Estimates for ideal, clean interfaces

Formula, Functional, Remark, Work of separation [J/m²]
Al(110) on a TlSbTe2(11-20) substrate, estimated r²SCAN+rVV10, this method failed a lab check: work of separation, 0.7
CdGeAs2(101) on a BaSnO3(110) substrate, estimated r²SCAN+rVV10, -, 0.8
Fm-3m Na2O(111) on C2221 Y3TaO7(110), estimated r²SCAN+rVV10, -, 0.9
Ta(110) on a WSi2(101) substrate, estimated r²SCAN+rVV10, -, 4.5
Al(111) on a Be2C(111) substrate, estimated r²SCAN+rVV10, this method failed a lab check: work of separation, 0.9
AlP(110) on a Cu2SiSe3(010) substrate, estimated r²SCAN+rVV10, -, 1.8
hexagonal La(0001) on a CrB(111) substrate, estimated r²SCAN+rVV10, -, 3.1
P6322 Ni3N(11-21) on Pmmn Ag3Sn(001), estimated r²SCAN+rVV10, -, 2.5